crystal	symmetry	case	theory	remark	acceptor level (0/-1) above E$_v$ [eV]
CsF$_2$H$_4$V	Pnma	missing H atom	ML-r2SCAN with HSE06 band edges	further charges may be stable	3.40
strontium gallium aluminum selenide (Sr$_2$GaAlSe$_5$)	Cmc2$_1$	Li incorporated on the Sr sublattice	ML-r2SCAN+rVV10 with HSE06 band edges	further charges may be stable	0.51
NNaO	P2$_1$/c	C incorporated on the O sublattice	ML-HSE06	further charges may be stable	3.96
CuP$_2$Se	Pbca	Sb incorporated on the Se sublattice	ML-DD-RSH-CAM	further charges may be stable	0.69
CCaFSc	P2$_1$/m	native F interstitial	ML-HSE06	further charges may be stable	0.42
Au$_2$O$_{10}$Se$_3$	Cmc2$_1$	Sr incorporated on the Au sublattice	ML-r2SCAN+rVV10 with HSE06 band edges	further charges may be stable	1.31
zinc beryllium telluride (ZnBeTe$_2$)	Pmn2$_1$	Zr incorporated on the Be sublattice	ML-r2SCAN+rVV10 with HSE06 band edges	further charges may be stable	1.86
barium niobium oxide (Ba$_2$Nb$_2$O$_7$)	C2/m	native O interstitial	ML-r2SCAN with HSE06 band edges	further charges may be stable	2.83
SrMg2As2	P-3m1	C on As's site	ML-HSE06	further charges may be stable	0.46
BaSb$_{10}$Si$_7$	Pc	K incorporated on the Ba sublattice	ML-r2SCAN with HSE06 band edges	further charges may be stable	0.02
Si4TeS3	Pmn21	S vacancy	ML-r2SCAN+rVV10 with HSE06 band edges	further charges may be stable	0.37
silver aluminum tin selenide (AgAlSnSe$_4$)	I$\bar{4}$	Ag-on-Sn antisite defect	ML-r2SCAN+rVV10 with HSE06 band edges	further charges may be stable	0.80
alpha-AsBiO$_4$	-	N incorporated on the O sublattice	ML-r2SCAN with HSE06 band edges	further charges may be stable	1.56
bismuth indium palladium selenide (BiInPdSe$_3$)	P2$_1$2$_1$2$_1$	Pd-on-In antisite defect	ML-DD-RSH-CAM	further charges may be stable	0.48
O$_5$PdSe$_2$	C2/c	N incorporated on the O sublattice	ML-DD-RSH-CAM	further charges may be stable	2.73
strontium bismuth scandium oxide (Sr$_2$BiScO$_6$)	P2$_1$/c	Au incorporated on the Sc sublattice	ML-r2SCAN with HSE06 band edges	further charges may be stable	3.14
BaN$_2$Si	Cmce	P incorporated on the Si sublattice	ML-HSE06	further charges may be stable	3.59
ordered BeTe$_{0.5}$S$_{0.5}$	I$\bar{4}$2d	Li incorporated on the Be sublattice	ML-r2SCAN with HSE06 band edges	further charges may be stable	0.66
S$_2$TeZn$_3$	Cc	Co incorporated on the Zn sublattice	ML-r2SCAN with HSE06 band edges	further charges may be stable	2.09
O$_4$PdSe	C2/c	N incorporated on the O sublattice	ML-HSE06	further charges may be stable	2.34
CdP$_2$Si	I$\bar{4}$2d	native P interstitial	ML-r2SCAN with HSE06 band edges	further charges may be stable	1.27
La$_2$O$_7$Se$_2$	Pba2	missing O atom	ML-DD-RSH-CAM	further charges may be stable	4.47
ordered Ga$_{0.75}$Al$_{0.25}$Se	P3m1	Cl incorporated on the Se sublattice	ML-HSE06	further charges may be stable	1.28
barium bismuth selenide (BaBi$_2$Se$_4$)	Fddd	vanadium incorporated on the Bi sublattice	ML-r2SCAN+rVV10 with HSE06 band edges	further charges may be stable	1.13
Ca2ZnN2	I4/mmm	Pd on Zn's site	ML-HSE06	further charges may be stable	1.12
BO$_4$V	P2$_1$	native vanadium interstitial	ML-r2SCAN with HSE06 band edges	further charges may be stable	3.81
ordered Ga$_{0.5}$Al$_{1.5}$O$_3$	R$\bar{3}$	Ni incorporated on the Ga sublattice	ML-HSE06	further charges may be stable	2.00
C9H16N2O6	Cc	C on N's site	ML-DD-RSH-CAM	further charges may be stable	5.31
Cu$_2$MgSe$_3$SiTe	Cm	Ga incorporated on the Si sublattice	ML-r2SCAN with HSE06 band edges	further charges may be stable	0.07
Ba3(BO3)N	Cm	Co on Ba's site	ML-r2SCAN with HSE06 band edges	further charges may be stable	2.37
magnesium beryllium sulfide (MgBe$_2$S$_3$)	Cc	Fe incorporated on the Be sublattice	ML-r2SCAN with HSE06 band edges	further charges may be stable	3.60
B$_3$LaLi$_6$O$_9$	Fmm2	missing O atom	ML-HSE06	further charges may be stable	5.93